Estimates from a network trained on simulations (not calculations).

| Compound | Space group | System | Functional | Remark | Result |
|---|---|---|---|---|---|
| SrGa2O4 | I-42d | Sr vacancy, in the growth that favours it most | ML-r²SCAN with HSE06 band edges | further charges may be stable | ΔH_f (E_F = E_VBM + E_g/2) 3.02 eV |
| triclinic CoMgS2 | P-1 | sulfur self-interstitial, defect formation energy minimized over growth conditions | ML-r²SCAN with HSE06 band edges | further charges may be stable | ΔH_f (E_F = E_VBM + E_g/2) 1.90 eV |
| rhombohedral AuAg3Se2 | R32 | fluorine atom occupying a selenium lattice site, defect formation energy minimized over growth conditions | ML-r²SCAN with HSE06 band edges | further charges may be stable | ΔH_f (E_F = E_VBM + E_g/2) 1.25 eV |
| triclinic Cu3Ag3P2S8 | P1 | titanium atom occupying a silver lattice site | an ML model of the study of a defect (r²SCAN, against HSE06's band edges) | further charges may be stable | E_f(defect) at E_F = (E_V + E_C)/2 for the most favorable chemical potentials 2.98 eV |
| orthorhombic Hg2MgS3 | Imm2 | interstitial sodium atom | an ML model of the study of a defect (r²SCAN+rVV10, against HSE06's band edges) | further charges may be stable | E_f(defect) at E_F = (E_V + E_C)/2 for the most favorable chemical potentials 0.31 eV |
| monoclinic Cu2Lu3CsTe6 | C2/m | copper on the tellurium site, defect formation energy minimized over growth conditions | ML-r²SCAN with HSE06 band edges | further charges may be stable | ΔH_f (E_F = E_VBM + E_g/2) 2.47 eV |
| trigonal cadmium sulfide | P3221 | interstitial sodium atom | an ML model of the study of a defect (r²SCAN+rVV10, against HSE06's band edges, with one trapped carrier's self-interaction removed) | further charges may be stable | E_f(defect) at E_F = (E_V + E_C)/2 for the most favorable chemical potentials 0.12 eV |
| trigonal molybdenum sulfide selenide | P-3m1 | manganese atom occupying a molybdenum lattice site, defect formation energy minimized over growth conditions | ML-r²SCAN+rVV10 with HSE06 band edges | further charges may be stable | ΔH_f (E_F = E_VBM + E_g/2) 1.67 eV |